Surrogate-model predictions for materials that may not exist (not first-principles results):

AgCuFeSnS4 in Pc, No. 7, (010) face; ML-DFT (r2SCAN); ionization energy: 5.5 eV
Rb2SnTe5 (rubidium tin telluride) in I4/mcm, No. 140, (112) face; ML-r2SCAN+rVV10; ionization energy: 4.2 eV
GdBi3O6 in I41/a, (001) surface; ML-DFT (r2SCAN); ionization energy: 4.9 eV
HfNF in R3m, No. 160, (11-20) face; ML-r2SCAN+rVV10; ionization energy: 5.2 eV
MgZnInIrSeO8 in P2_1, No. 4, (100) face; ML-DFT (r2SCAN); ionization energy: 5.3 eV
Na2PbCdO4 in P42/mcm, (102) surface; ML-DFT (r2SCAN); ionization energy: 5.0 eV
LiMgAlSe3 (lithium magnesium aluminum selenide) in Imm2, No. 44, (010) face; ML-DFT (r2SCAN); ionization energy: 5.7 eV
Sr-Ca-Sn compound SrCaSn in Pnma, No. 62, (101) face; ML-r2SCAN+rVV10; ionization energy: 3.0 eV
CdAl2SnAs4 (cadmium aluminum tin arsenide) in I-42m, No. 121, (102) face; ML-DFT (r2SCAN); ionization energy: 5.3 eV
HgInGaSe4 (mercury indium gallium selenide) in I-4, No. 82, (100) face; ML-r2SCAN+rVV10; ionization energy: 6.1 eV
Er4Si2Te7S3 in I4_1/amd, No. 141, (001) face; ML-DFT (r2SCAN) (remark: 4f levels left out); ionization energy: 5.5 eV
InBa24Sb6I29 in C2/m, No. 12, (100) face; ML-DFT (r2SCAN); ionization energy: 3.4 eV
BiPS2O2 in P21/m, (100) surface; ML-r2SCAN+rVV10; ionization energy: 6.5 eV
SrPbMo2O8 (strontium lead molybdenum oxide) in I-4m2, No. 119, (112) face; ML-DFT (r2SCAN); ionization energy: 7.0 eV
TlMnBr3 (thallium manganese bromide) in Pnma, No. 62, (011) face; ML-r2SCAN+rVV10; ionization energy: 6.2 eV
RbKSnSe3 (rubidium potassium tin selenide) in P-1, No. 2, (1-20) face; ML-r2SCAN+rVV10; ionization energy: 4.9 eV